Machine-learning estimates, not calculations

When cubic HfN(100) covered by marcasite-type NiSb2(010) is calculated with surrogate r2SCAN+rVV10, the work of separation is 1.59 J/m².
When cubic ScAuSn(110) covered by skutterudite IrSb3(110) is calculated with surrogate r2SCAN+rVV10, the work of separation is 2.31 J/m².
We ran surrogate r2SCAN+rVV10 on C2/m NiPS3(001) on P3121 GeO2(10-10) and found that its work of separation is 0.32 J/m².
We ran surrogate r2SCAN+rVV10 on tetragonal Zr3GeO8(001) covered by cubic YN(100) and found that its work of separation is 1.63 J/m².
When orthorhombic LaAsTe(001) covered by bcc Ta(110) is calculated with surrogate r2SCAN+rVV10 (remark: this method failed a lab check: work of separation), the work of separation is 1.83 J/m².
When P-421m BaSe3(001) on I41/a CaZnF4(001) is calculated with surrogate r2SCAN+rVV10, the work of separation is 0.65 J/m².
We ran surrogate r2SCAN+rVV10 on Ca(111)/Ta-terminated Ta2N(0001) (remark: this method has passed no lab check, and failed one on pairs that react) and found that its work of separation is 2.46 J/m².
When cubic InAs(110) covered by orthorhombic Nb2B3(010) is calculated with surrogate r2SCAN+rVV10 (remark: this method failed a lab check: work of separation), the work of separation is 2.58 J/m².
We ran surrogate r2SCAN+rVV10 on zircon-type CaCrO4(100) covered by tetragonal Ti2N(110) (remark: this method failed a lab check: work of separation) and found that its work of separation is 4.32 J/m².
When hexagonal LaCu2(10-10) covered by cubic TiIr3(110) is calculated with surrogate r2SCAN+rVV10, the work of separation is 4.27 J/m².
When Pd(111)/WB(110) is calculated with surrogate r2SCAN+rVV10 (remark: this method has passed no lab check, and failed one on pairs that react), the work of separation is 3.98 J/m².
When P63/mmc NbSe2(0001) on R-3c InBO3(10-14) is calculated with surrogate r2SCAN+rVV10 (remark: this method failed a lab check: work of separation), the work of separation is 0.36 J/m².
When tetragonal ZnF2(100) covered by half-Heusler YNiSb(110) is calculated with surrogate r2SCAN+rVV10, the work of separation is 1.62 J/m².
When PbFCl-type LaSF(101) covered by fcc Al(100) is calculated with surrogate r2SCAN+rVV10 (remark: this method failed a lab check: work of separation), the work of separation is 0.86 J/m².
When 4H SiC(10-10) covered by hexagonal Dy(0001) is calculated with surrogate r2SCAN+rVV10 (remark: this method failed a lab check: work of separation), the work of separation is 3.85 J/m².
We ran surrogate r2SCAN+rVV10 on L12 CuAu3(100) covered by body-centered tetragonal In(110) and found that its work of separation is 2.22 J/m².
When orthorhombic CaCl2(100) covered by tetragonal Nb5Se4(100) is calculated with surrogate r2SCAN+rVV10 (remark: this method failed a lab check: work of separation), the work of separation is 0.3 J/m².
When P6322 Ni3N(0001) on P63mc BeO(0001)B is calculated with surrogate r2SCAN+rVV10 (remark: this method failed a lab check: work of separation), the work of separation is 1.69 J/m².
When orthorhombic ScAlN2(110) [wurtzite (10-10)] covered by tetragonal BaTiO3(110) is calculated with surrogate r2SCAN+rVV10, the work of separation is 1.44 J/m².
We ran surrogate r2SCAN+rVV10 on rhombohedral RbDyS2(10-14) covered by monoclinic Ga2O3(100) and found that its work of separation is 0.66 J/m².
When Cmcm AgCuS(010) on I4/mmm SnF4(001) is calculated with surrogate r2SCAN+rVV10, the work of separation is 0.41 J/m².
We ran surrogate r2SCAN+rVV10 on TiN(001)/SrMoO4(112) (remark: this method failed a lab check: a work of adhesion's change between two substrates) and found that its work of separation is 0.75 J/m².
We ran surrogate r2SCAN+rVV10 on hexagonal GaN(10-10) covered by orthorhombic Nb2C(100) (remark: this method failed a lab check: work of separation) and found that its work of separation is 3.68 J/m².
We ran surrogate r2SCAN+rVV10 on tetragonal CuInSe2(110) covered by tetragonal SnF4(001) and found that its work of separation is 0.43 J/m².
When rhombohedral CaCN2(01-12) covered by hexagonal LaGa2(0001) is calculated with surrogate r2SCAN+rVV10 (remark: this method failed a lab check: work of separation), the work of separation is 0.98 J/m².
When trigonal ZrS2(0001) covered by orthorhombic ZrSi(001) is calculated with surrogate r2SCAN+rVV10 (remark: this method failed a lab check: work of separation), the work of separation is 1.28 J/m².
When P-6m2 MoP(0001) on Fm-3m BaF2(111) is calculated with surrogate r2SCAN+rVV10 (remark: this method failed a lab check: work of separation), the work of separation is 0.82 J/m².
When cubic V3Sb(100) covered by tetragonal Co2B(110) is calculated with surrogate r2SCAN+rVV10, the work of separation is 5.02 J/m².
When trigonal SiTe2(0001) covered by bcc Nb(111) is calculated with surrogate r2SCAN+rVV10, the work of separation is 3.26 J/m².
When cubic ScNiBi(110) covered by cubic HfN(100) is calculated with surrogate r2SCAN+rVV10 (remark: this method failed a lab check: work of separation), the work of separation is 1.73 J/m².
When tetragonal Cs2HgO2(110) covered by rhombohedral KLaO2(0001) is calculated with surrogate r2SCAN+rVV10, the work of separation is 0.35 J/m².
We ran surrogate r2SCAN+rVV10 on R-3m NaYS2(10-11) on P63/mmc InSe(0001) and found that its work of separation is 0.23 J/m².